This document contains no calculations or measurements, only machine-learned estimates of what each named method would give. Some random noise has been added.

Estimated interstitial binding energy (relative to the existing neutral cluster and a distant neutral interstitial, positive if bound) for a single Cu interstitial added to a vacancy whose nearest neighbours include two Se in Ge (ML-estimated HSE06): 3.19 eV.
For the pair binding strength (energy by which the neutral pair lies below its separate neutral constituents) for the first-neighbour pair formed by an adsorbed Na atom and Ag substituting for Te in monolayer MoTe2, the ML-estimated HSE06 value is 1.35 eV.
Q: What is the ML-estimated HSE06 binding energy (neutral pair relative to its separate neutral parts, positive if bound) for an interstitial Na atom as a nearest neighbour of one Co atom in an interstitial position in SiGe, ordered as zinc blende (the real alloy is random)? A: 0.96 eV.
This section concerns Ba substituting for La and Ni on the Al sublattice side by side in rhombohedral LaAlO3, whose defect-pair binding energy (all species neutral, positive for attraction) in ML-estimated HSE06 is about 0.6 eV.
Density functional theory with ML-estimated HSE06 puts the neutral-pair binding energy for the nearest-neighbour pair of Ni substituting for Zn and Cl occupying one S site in ZnS (F-43m) at 1.56 eV.
The entry for the Pd(111)-on-tugarinovite-type MoO2(-101) interface carrying Cl impurities at 1.2e15 cm⁻² (remark: this method has passed no lab check, and failed one on pairs that react) records the ML-estimated r2SCAN+rVV10 impurity-modified work of separation as 1.81 J/m2.
With the ML-estimated r2SCAN functional, the work of separation (relaxed separated slabs minus the joined interface, per unit area, with the impurity on its preferred side) for Mo(110) bonded to C-ended ζ-Fe2N-type W2C(110) with 7.5e14 S atoms per square centimetre in between (remark: not checked against measurements) works out to 0.5 J/m2.
The segregation energy (best interface site versus semiconductor bulk, negative values favour pile-up) obtained with ML-estimated r2SCAN for the H interstitial at the interface between AuGa and SiGe(110) (remark: an idealized interface) is about -1.6 eV.
ML-estimated HSE06 predicts the pair binding energy (energy of the isolated neutral defects minus that of the neutral pair) for the nearest-neighbour pair of Zr at an interstitial site and one Pd atom in place of a host Ti atom in SrTiO3 to be 7.3 eV.
Modelling the first-neighbour pair formed by C at a site normally held by Zn and the Ca_Zn substitutional defect in ZnTe with ML-estimated HSE06, one finds that the defect-pair binding energy (all species neutral, positive for attraction) is 0.4 eV.
For Tl(0001) on MoB2(01-12) (rhombohedral MoB2 structure) with 1.2e15 F atoms per square centimetre where the two meet (remark: not checked against measurements), ML-estimated r2SCAN gives the film-substrate work of separation (including relaxation, with the impurity remaining on the surface where it is more stable) as 0.6 J/m2.
The ML-estimated HSE06 prediction for the defect-defect binding energy of the nearest-neighbour pair of substitutional Hf and interstitial H in silicon (remark: all defects neutral) is about 1.16 eV.
For one Mo atom in an interstitial position bound to a cluster of two Zn substituted next to a vacancy in Ge (Fd-3m), we find the ML-estimated HSE06 incremental binding energy (separate cluster and interstitial minus the combined complex, all neutral) to be 2.5 eV.
Property: work of separation (relaxed, with the impurity staying on whichever surface gives the lower energy); system: the Al(111)/HfC(110) (rock salt structure) interface with a sheet density of 1.0e15 Mg atoms per cm² (remark: not checked against measurements); ML-estimated r2SCAN value: about 1.67 J/m2.
The relaxed film-substrate work of separation obtained with ML-estimated r2SCAN+rVV10 for a layer of Ag(111) on a substrate of N-ended ε-Fe2N-type Ta2N(11-21) with a sheet density of 1.2e15 Cl atoms per cm² sandwiched between them (remark: this method has passed no lab check, and failed one on pairs that react) is 1.50 J/m².
The ML-estimated r2SCAN+rVV10 result for the relaxed work of separation (cost per unit area of detaching the film, with the impurity on the more favourable face) of Au(111) on SrO-ended SrTiO3(001) (cubic perovskite structure) with 1.2e15 atoms/cm² of Al between them (remark: this method failed a lab check: a work of adhesion's change between two substrates) is 1.5 J/m².
System: Ca(111) in contact with N-ended Ta2N(11-21) (ε-Fe2N structure) across an interface containing 0.62 ML of O (remark: not checked against measurements); functional: ML-estimated r2SCAN; relaxed separation energy per unit area: 1.2 J/m².
Within ML-estimated HSE06, the pair stabilization energy (energy saved by combining two neutral defects into a neutral complex) for a complex of the Sc interstitial and an interstitial F atom at nearest-neighbour separation in bulk hexagonal BN comes to 5.0 eV.
